Formula; Functional; Remark; Work per unit area to separate the interface into two free surfaces [J/m2]
Tl2PtCl6(111) [Fm-3m] grown on CdTe(100) [F-43m]; ML-r2SCAN+rVV10; this method failed a lab check; 0.29
Li(100) [Im-3m] grown on Zn2SiO4(11-20) [R-3]; ML-r2SCAN+rVV10; this method failed a lab check; 2.43
Er(0001) [P6_3/mmc] grown on CaO(100) [Fm-3m], coincidence cell 2; ML-r2SCAN+rVV10; this method failed a lab check; 1.03
CoGe(100) [C2/m] grown on Mo2N(100) [I4_1/amd], coincidence cell 4; ML-r2SCAN+rVV10; this method failed a lab check; 3.21
Mo2B(001) [I4/mcm] grown on NbAs(001) [I4_1md], coincidence cell 3; ML-r2SCAN+rVV10; this method failed a lab check; 5.35
Fm-3m Ca(111) on C2/c SrGa4O7(100); ML-r2SCAN+rVV10; this method failed a lab check; 3.24
TiN(100) [Fm-3m] grown on Hf2Te(001) [C2/m]; ML-r2SCAN+rVV10; this method failed a lab check; 1.14
InGaO3(11-20) [P6_3/mmc] grown on MoTe2(0001) [P6_3/mmc]; ML-r2SCAN+rVV10; this method failed a lab check; 0.51
Pm-3m NdZn(110) on Pnma Co2Si(001), fit 3; ML-r2SCAN+rVV10; this method failed a lab check; 3.27
NdOCl(001) [P4/nmm] grown on SnO2(110) [P4_2/mnm]; ML-r2SCAN+rVV10; this method failed a lab check; 0.54
R-3m PtCoO2(0001) on Pca21 HfO2(100); ML-r2SCAN+rVV10; this method failed a lab check; 3.21
InP(100) [F-43m] grown on TiC(100) [Fm-3m]; ML-r2SCAN+rVV10; this method failed a lab check; 1.45
Fm-3m NaCl(100) on F-43m LiAlGe(110); ML-r2SCAN+rVV10; this method failed a lab check; 0.32
AlAs(100) [F-43m] grown on CaO(100) [Fm-3m]; ML-r2SCAN+rVV10; this method failed a lab check; 1.18
P21/m MoTe2(001) on Fm-3m HoAs(100), fit 2; ML-r2SCAN+rVV10; this method failed a lab check; 0.49
LaTe(100) [Fm-3m] grown on PtSi(100) [Pnma]; ML-r2SCAN+rVV10; this method failed a lab check; 2.02